* tetragonal MgCd3Te2As4 (space group I4/mmm): ML-r2SCAN+rVV10 least unscreened plasma energy over polarisations 1.3 eV